Predictions of a model fitted to DFT for possibly hypothetical materials (not simulated directly):

We ran ML-r2SCAN+rVV10 on bilayer PtAg<sub>2</sub>Cl<sub>6</sub> (remark: this method failed a lab check) and found that its W<sub>sep</sub> is 0.240 J m⁻².